ML estimates for materials that may not exist (not simulated directly):

C16K15BrN2O2S (P-1) was studied in ML-r²SCAN+rVV10 shifted to the HSE06 gap, where its real part of the complex refractive index at 589 nm equals 1.9. Within ML-r²SCAN shifted to the HSE06 gap, AcTiN3 (Cm) is found to have a real part of the complex refractive index at 589 nm of 3.5. Within ML-r²SCAN shifted to the HSE06 gap, NaLiThS3 (P31m) is found to have a real part of the complex refractive index at 589 nm of 2.3. Within ML-r²SCAN+rVV10 shifted to the HSE06 gap, RbCeAgS3 (Cmcm) is found to have a real part of the complex refractive index at 589 nm of 3.0. Within ML-r²SCAN shifted to the HSE06 gap, SrMg7Ge8O24 (P1) is found to have a real part of the complex refractive index at 589 nm of 1.8. LaBi2O4Br (P4/mmm) was studied in ML-r²SCAN shifted to the HSE06 gap, where its real part of the complex refractive index at 589 nm equals 2.4. Within ML-r²SCAN shifted to the HSE06 gap+SOC, BaBi2O(BO3)2 (P6_3/m) is found to have a real part of the complex refractive index at 589 nm of 2.2. Within ML-r²SCAN shifted to the HSE06 gap, La2O3 (P63mc) is found to have a real part of the complex refractive index at 589 nm of 2.0. BaRuF6 (R-3c) was studied in ML-r²SCAN shifted to the HSE06 gap, where its real part of the complex refractive index at 589 nm equals 1.7. C8H8ClO3S (P-1) was studied in ML-r²SCAN+rVV10 shifted to the HSE06 gap, where its real part of the complex refractive index at 589 nm equals 1.8. Within ML-r²SCAN+U shifted to the HSE06 gap, Zn2FeF6 (P2_1/c) is found to have a real part of the complex refractive index at 589 nm of 1.5. Within ML-r²SCAN shifted to the HSE06 gap, SrYCuSe3 (Cmcm) is found to have a real part of the complex refractive index at 589 nm of 2.7. C14H9F5As2O2 (P21) was studied in ML-r²SCAN+rVV10 shifted to the HSE06 gap, where its real part of the complex refractive index at 589 nm equals 1.8. Ca4Ti4GeSi3O20 (P1) was studied in ML-r²SCAN shifted to the HSE06 gap, where its real part of the complex refractive index at 589 nm equals 2.0. Within ML-r²SCAN+rVV10 shifted to the HSE06 gap, Cs2Tl6H4BrCl3 (P3m1) is found to have a real part of the complex refractive index at 589 nm of 2.3. CaAs2SO3 (C2/m) was studied in ML-r²SCAN+rVV10 shifted to the HSE06 gap, where its real part of the complex refractive index at 589 nm equals 2.2.